Task: estimate the ML-r²SCAN result for YIr2 on 4H-SiC(000-1).
Answer: interface energy 1.21 J/m²

Task: estimate the ML-r²SCAN with hybrid band edges result for amorphous P0.8Sc0.2O2.3 on 4H-SiC (remark: a learned potential made the glass; this method failed a lab check).
Answer: electron barrier 4.20 eV

Task: estimate the ML-r²SCAN+rVV10 with HSE06 band edges result for a PdSi(011) contact on BaAgP(10-10) (remark: this method failed a lab check).
Answer: electron barrier 0.61 eV

Task: estimate the ML-HSE06 result for Mg3V2O8 (Cmce).
Answer: electronic permittivity 3.47

Task: estimate the ML-r²SCAN result for a neutral Ag vacancy in V5AgGe9Ru6 (P6/mmm) (Ag-rich).
Answer: formation energy 0.10 eV

Task: estimate the ML-r²SCAN result for amorphous manganese-tantalum-titanium alloy (76 at.% Mn, 13 at.% Ta and 11 at.% Ti) (remark: a learned potential made the glass).
Answer: formation energy 0.19 eV/atom

Task: estimate the ML-r²SCAN result for GePdTi6 (Pm-3, cubic).
Answer: plasma frequency 2.47 eV

Q: What does ML-r²SCAN give for the (211) AgAuCa2 surface (Amm2, orthorhombic)?
A: The adsorption energy of H by r2SCAN is -0.45 eV.

Q: What does ML-r²SCAN give for In2TiTe3 (Cmc21)?
A: The shear modulus is 7.7 GPa.

Task: estimate the ML-r²SCAN+rVV10 result for Ba2BiInSb (P2_1/m, monoclinic).
Answer: bulk modulus 26.8 GPa

Task: estimate the ML-r²SCAN result for AuIn3Rh4 (P4/mmm, tetragonal).
Answer: plasma frequency 4.15 eV

Q: What does ML-r²SCAN with HSE06 band edges give for a vacant oxygen site in Bi2OSe2 (C2/m, monoclinic) (growth conditions giving the lowest defect formation energy) (remark: further charges may be stable)?
A: The formation energy with Fermi level in mid gap is 0.19 eV.

Task: estimate the ML-r²SCAN result for O11Rb2V4 (C2/m, monoclinic).
Answer: bulk modulus 45.7 GPa

Task: estimate the ML-r²SCAN result for BaO8P2Zr (P-1, triclinic).
Answer: shear modulus 37.6 GPa

Task: estimate the ML-r²SCAN+rVV10 result for ordered BeTe0.75S0.25 (Pmn2_1, orthorhombic).
Answer: hole mass 0.51 m_e

Task: estimate the ML model of a learned potential result for amorphous S68Ti32 oxynitride with 23% N.
Answer: density 3.40 g/cm³

Task: estimate the ML-r²SCAN with HSE06 band edges result for oxygen-site nitrogen in Ba3Nb2O18P4 (P-1, triclinic) (growth conditions giving the lowest defect formation energy) (remark: further charges may be stable).
Answer: formation energy with Fermi level in mid gap 2.20 eV

Task: estimate the ML-r²SCANh result for Ge5MnP2Se6Zn2 (I-4m2, tetragonal).
Answer: formation energy -0.41 eV/atom

Q: What does ML-HSE06 + spin-orbit coupling give for the interface of Zn0.875Mg0.125Se0.9375Te0.0625 with Zn0.5625Cd0.4375S0.9375Te0.0625, strained to Si (001) (remark: this method failed a lab check)?
A: The electron barrier from the first layer into the second is -0.35 eV.

Task: estimate the ML-r²SCAN result for I4Au3Sc (I4/mmm).
Answer: estimated band gap 0.62 eV

Task: estimate the ML-r²SCAN result for the (110) CoSiZr surface (Fdd2, orthorhombic).
Answer: surface energy 2.19 J/m2

Q: What does ML-HSE06 give for aluminum-site silicon in AlLaN2 (Pna2_1, orthorhombic) (remark: further charges may be stable)?
A: The transition level above valence band (+1/0) is 3.17 eV.

Task: estimate the ML-LDA result for the (107) Mg2Sc6Zn surface (I4/mmm, tetragonal).
Answer: work function 3.79 eV

Task: estimate the ML-r²SCAN result for Ga6H9Li2Rh (P-31m, trigonal).
Answer: phonon-limited resistivity at 300 K 33.9 μΩ cm